These calculated values have been blurred a little, so none is exact.

The approximate r²SCAN+rVV10 with HSE06 band edges result for the valence-band edge of HfNI above that of PbI2 of PbI2 on HfNI (remark: this method failed a lab check: barrier for holes) is about 1.3 eV.
Within approximate r2SCAN, the free energy of grain boundary segregation for a solid solution of aluminum in cobalt at a temperature of 700 K comes to -0.2 eV.
Approximate PBE0 puts the charge-state transition level (4+/6+) referenced to the VBM for a C dopant on an O site (CO) in monoclinic HfO2 (P2_1/c, monoclinic) (remark: the host may rearrange around C_O(+6); C_O(+6) may not be converged) at about 2.69 eV.
The approximate r²SCAN+rVV10 with HSE06 band edges data give the valence-band edge of GaS above that of MgAl2Se4 for MgAl2Se4 on GaS (remark: this method failed a lab check: barrier for holes) as about -1.46 eV.
For a system consisting of a H–vacancy defect pair (H_i–Va_O) in α-Al2O3 (R-3c, rhombohedral), the approximate HSE06 metastable charge-state transition level (3−/2−) under the CBM is 0.29 eV.
Note that the approximate r²SCAN+rVV10 unrelaxed interfacial cleavage energy for ML ZrSe3 in contact with Re(10-10) (remark: the sheet didn't stay whole) is 3.58 J/m².
For a system consisting of B for Si in plane 3 (site 1, with 4 Si as neighbours) at a contact of amorphous Ti0.50Si0.50 on Si, wide sample 1, the approximate r²SCAN (VASP, unrelaxed, k points: 3) electron injection barrier shift is about 0.24 eV.
Using approximate HSE06, we find that the metastable charge-state transition level (2−/−) under the CBM for a Si–Ge defect pair (SiN–GeSi) in β-N4Si3 (remark: Ge_Si–Si_N can rearrange into a lower defect) is about 0.32 eV.
If approximate r2SCAN is used for an interstitial O atom at the Si0.75Ge0.25-on-Si(110) interface (areal density 0.6 × 10¹⁴ cm⁻²) (remark: the alloy is an ordered stand-in), the resulting E_seg (from bulk Si) is about -0.11 eV.
Using approximate HSE06+SOC, we find that the electron injection barrier shift for the As impurity occupying Si site 7 in layer 2 of an amorphous Ti0.50Si0.50 contact to Si (2 Ti and 4 Si neighbors, wide sample 1) is -0.24 eV.
In the approximate r2SCAN description of a vacancy–vacancy defect pair (VZr–VO) in HfO4Zr (Pc, monoclinic, chemically ordered alloy), the charge-state transition level (4−/3−) referenced to the VBM is 4.7 eV.
Entry for a vacancy–N defect pair (VO–NO) in GaInO4Zn (P2/m, monoclinic, chemically ordered alloy): approximate HSE06 metastable charge-state transition level (2+/3+) referenced to the VBM = 0.3 eV.
With exchange and correlation described by approximate r²SCAN (VASP, relaxed, force limit: 0.01), the ΔE_seg (bulk reference) for the Se impurity occupying Si site 3 in layer 3 of an amorphous Ti0.50(Si,Ge)0.50 contact to Si0.5Ge0.5 (1 Ge and 3 Si neighbors, wide sample 3) is about -1.38 eV.
What does approximate r2SCAN give for the Em (3D, upper bound) of Zn_i migration in hexagonal La2O3 (q = 0)? about 1.50 eV.
Within the approximate r²SCAN+rVV10 with HSE06 band edges approximation, the valence-band edge of Ag2SiS3 above that of Al5C3N for P2_1/c Ag2SiS3(10-1)/P6_3/mmc Al5C3N(0001) takes the value -1.8 eV.
Based on approximate HSE06, the charge-state transition level (2+/3+) under the CBM for Al on C's site next to interstitial C in C (Fd-3m) (remark: Al_C–C_i(+3) has rearranged away from the named sites; Al_C–C_i(+3) may not be converged; Al_C–C_i(+2) has rearranged away from the named sites) is estimated at about 5.20 eV.
The table lists the approximate HSE06 pairing energy (neutral pair from neutral constituents, energy cost of separating the pair) for Al on Zr's site next to F on O's site in monoclinic ZrO2 (P21/c) as 5.1 eV.
